Calculated results with some random noise added

Calculations on a carbon-on-oxygen substitution next to a sulfur-on-oxygen substitution in α-quartz silicon dioxide with approximate HSE06 hybrid DFT yield a transition level above valence band (+1/0) of 3.08 eV.

With approximate HSE06 hybrid DFT, we obtain for interstitial gold diffusion in ordered ferroelectric HZO in Pc (3+ charge state) (remark: r2SCAN's barrier changed by +0.33 eV from the smaller supercell to the larger, so it may not be converged in the cell's size) a migration barrier (along [1 0 0]) of 2.13 eV.

Calculations on a tungsten-on-indium substitution next to a vacancy on the indium sublattice in cubic indium sesquioxide with approximate HSE06 hybrid DFT yield a binding energy (positive if they attract) (W_In(+3) + v_In(-3) → W_In–v_In(0)) of 3.27 eV.

Calculations on Ge on Ga's site next to Mn on Ga's site in wurtzite GaN in P63mc with approximate HSE06 hybrid DFT yield a binding energy (positive if they attract) (between neutral defects) of 2.15 eV.

With approximate HSE06 hybrid DFT, we obtain for magnesium on a lattice site next to tin on a lattice site in diamond (carbon) a binding energy (positive if they attract) (Mg_C(+1) + Sn_C(0) → Mg_C–Sn_C(+1)) of 4.58 eV.

With approximate HSE06 hybrid DFT, we obtain for Hf on Y's site next to a vacancy of O in cubic Y2O3 in Ia-3 a binding energy (positive if they attract) (Hf_Y(0) + v_O(-1) → Hf_Y–v_O(-1)) of 0.67 eV.

Calculations on an iron-on-gallium substitution next to a silicon-on-gallium substitution in beta-gallia in C2/m with approximate HSE06 hybrid DFT yield a binding energy (positive if they attract) (between neutral defects) of 0.99 eV.

With approximate r2SCAN meta-GGA, we obtain for the magnesium–vacancy pair moving on the calcium sublattice in fluorite-type calcium fluoride in Fm-3m (2- charge state) a migration barrier (in all three dimensions) of 1.82 eV.

With approximate r2SCAN meta-GGA, we obtain for interstitial hydrogen diffusion in monoclinic hafnium dioxide in P21/c (1- charge state) (remark: The r2SCAN search in the smaller supercell gave a path whose top lies 0.5 eV above this path's highest saddle in that same cell) a migration barrier (within the (1 0 0) plane) of 1.76 eV.

With approximate HSE06 hybrid DFT, we obtain for In on Zn's site next to Na on Zn's site in wurtzite ZnO in P63mc (remark: a level of Na_Zn may be missing) a binding energy (positive if they attract) (Fermi level at the valence band's top) of 0.06 eV.

With approximate HSE06 hybrid DFT, we obtain for arsenic on a lattice site next to arsenic on a lattice site in germanium-I a transition level above valence band (+2/+1) of 0.22 eV.

With approximate HSE06 hybrid DFT, we obtain for a nitrogen-on-oxygen substitution next to a vacancy on the aluminum sublattice in rhombohedral lanthanum aluminum oxide a transition level above valence band (+1/-3) of 2.17 eV.

Calculations on a boron-on-beryllium substitution next to a boron-on-beryllium substitution in wurtzite beryllia with approximate HSE06 hybrid DFT (remark: the host may rearrange around B_Be–B_Be(-4); B_Be–B_Be(-4) may not be converged) yield a binding energy (positive if they attract) (B_Be(-3) + B_Be(-1) → B_Be–B_Be(-4)) of 2.67 eV.

Calculations on Al on Zn's site next to a vacancy of Zn in zinc-blende ZnSe in F-43m with approximate HSE06 hybrid DFT yield a binding energy (positive if they attract) (Fermi level at the conduction band's bottom) of 0.59 eV.

With approximate HSE06 hybrid DFT, we obtain for Cl on O's site next to a vacancy of O in monoclinic ZrO2 in P21/c a binding energy (positive if they attract) (between neutral defects) of 0.33 eV.

With approximate HSE06 hybrid DFT, we obtain for N on O's site next to a vacancy of Zn in InGaZnO4 in P2/m (an ordered alloy) (remark: N_O–v_Zn can rearrange into a lower defect) a binding energy (positive if they attract) (N_O(0) + v_Zn(-2) → N_O–v_Zn(-2)) of 0.07 eV.

Calculations on a nitrogen-on-oxygen substitution next to an yttrium-on-tin substitution in alpha-stannous oxide in P4/nmm with approximate HSE06 hybrid DFT (remark: N_O–Y_Sn(0) has rearranged away from the named sites) yield a binding energy (positive if they attract) (between neutral defects) of 0.94 eV.

With approximate HSE06 hybrid DFT, we obtain for Ga on Ti's site next to Nb on Ti's site in rutile TiO2 in P42/mnm (remark: sensitive to the host's soft mode) a binding energy (positive if they attract) (Ga_Ti(-1) + Nb_Ti(0) → Ga_Ti–Nb_Ti(-1)) of 0.27 eV.

Calculations on interstitial cobalt diffusion in 4H-silicon carbide in P63mc (neutral charge state, unpaired electrons: 1) with approximate r2SCAN meta-GGA yield a migration barrier (within the (0 0 1) plane) of 1.92 eV.

Calculations on interstitial phosphorus diffusion in rhombohedral yttrium oxyfluoride in R-3m (5+ charge state) with approximate r2SCAN meta-GGA (remark: r2SCAN's barrier changed by -0.77 eV from the smaller supercell to the larger, so it may not be converged in the cell's size; In r2SCAN another form that isn't compact lies up to 0.1 eV below the one that the barrier counts from; In r2SCAN the search met a form with two or more host atoms on other elements' sites, 4.0 eV under the path's top; The r2SCAN search in 96 sites also met a path whose top is at only about 1.8 eV; The lowest form's or the saddle's largest moves, in the smaller cell and then in HSE06, add up to over 0.8 Å, so HSE06's value is less sure) yield a migration barrier (within the (0 0 1) plane) of 2.31 eV.

With approximate HSE06 hybrid DFT, we obtain for a phosphorus-on-silicon substitution next to a tin-on-germanium substitution in zinc blende SiGe (an ordered alloy) (remark: P_Si–Sn_Ge(+1) can rearrange into a lower defect; P_Si(+1) can rearrange into a lower defect; Sn_Ge(0) can rearrange into a lower defect) a binding energy (positive if they attract) (between neutral defects) of 0.55 eV.

With approximate HSE06 hybrid DFT, we obtain for an antimony-on-tin substitution next to a zinc-on-tin substitution in rutile stannic oxide in P42/mnm a transition level below conduction band (+1/0) of 2.73 eV.

Calculations on Zn migration by the vacancy mechanism in TaN in P-6m2 (WC-type, on Ta's site, paired with a vacancy of Ta) with approximate r2SCAN meta-GGA yield a migration barrier (within the (0 0 1) plane) of 3.19 eV.

Calculations on the nitrogen–vacancy pair moving on the arsenic sublattice in zinc blende aluminum arsenide in F-43m (1+ charge state) with approximate r2SCAN meta-GGA yield a migration barrier (in all three dimensions) of 3.49 eV.

With approximate HSE06 hybrid DFT, we obtain for a carbon-on-oxygen substitution next to a zinc-on-aluminum substitution in α-aluminium oxide (remark: C_O–Zn_Al(-2) is lower with its parts further apart; C_O–Zn_Al(-3) has rearranged away from the named sites) a transition level below conduction band (-2/-3) of 2.85 eV.

With approximate HSE06 hybrid DFT, we obtain for a carbon-on-nitrogen substitution next to a hafnium-on-aluminum substitution in wurtzite aluminum nitride a binding energy (positive if they attract) (Fermi level at mid-gap) of 1.04 eV.

Calculations on the gallium–vacancy pair moving on the germanium sublattice in rutile germanium oxide in P42/mnm (5- charge state) with approximate HSE06 hybrid DFT (remark: The guest and the vacancy have formal charges of one sign, so they may repel, and be kept together only by the definition) yield a migration barrier (along [1 -1 0]) of 2.4 eV.

Calculations on Be on Ga's site next to a vacancy of As in CuAu-I ordered InGaAs2 in P-4m2 (an ordered alloy) with approximate HSE06 hybrid DFT yield a binding energy (positive if they attract) (Be_Ga(-1) + v_As(+1) → Be_Ga–v_As(0)) of 0.63 eV.

Calculations on Zn on Ga's site next to interstitial Li in zinc-blende GaAs in F-43m with approximate HSE06 hybrid DFT yield a binding energy (positive if they attract) (Zn_Ga(-1) + Li_i(+1) → Zn_Ga–Li_i(0)) of 0.91 eV.

Calculations on a beryllium-on-boron substitution next to a silicon-on-boron substitution in h-boron nitride with approximate HSE06 hybrid DFT yield a transition level above valence band (+1/0) of -0.77 eV.

Calculations on aluminum on a lattice site next to nitrogen on a lattice site in diamond cubic silicon in Fd-3m with approximate HSE06 hybrid DFT yield a binding energy (positive if they attract) (Al_Si(-1) + N_Si(+1) → Al_Si–N_Si(0)) of 1.55 eV.

With approximate HSE06 hybrid DFT, we obtain for a vacancy on the oxygen sublattice next to a vacancy on the titanium sublattice in tetragonal strontium titanium oxide (remark: sensitive to the host's soft mode; the perfect host can distort, which the reference lacks; v_Ti can rearrange into a lower defect) a binding energy (positive if they attract) (Fermi level at the conduction band's bottom) of 1.37 eV.